Crystal & Space group & Case & Theory & Remark & (0/1+) thermodynamic transition level above the valence band edge [eV] \\
\hline
barium manganese oxide (BaMn$_3$O$_6$) & P2$_1$/c, No. 14 & Mg$_\text{Mn}$ defect & ML-r2SCAN with HSE06 band edges & further charges may be stable & 0.72 \\
bismuth titanium oxide (Bi$_4$Ti$_3$O$_{12}$) & I-43d, No. 220 & O$_\text{i}$ defect & ML-r2SCAN with HSE06 band edges & further charges may be stable & 0.76 \\
Ca$_9$Sb$_2$Te$_6$ & P-31m, No. 162 & V$_\text{Te}$ defect & ML-DD-RSH-CAM & further charges may be stable & 1.41 \\
trirutile ZnSb$_2$O$_6$ & - & Br$_\text{O}$ defect & ML-r2SCAN with HSE06 band edges & further charges may be stable & 2.75 \\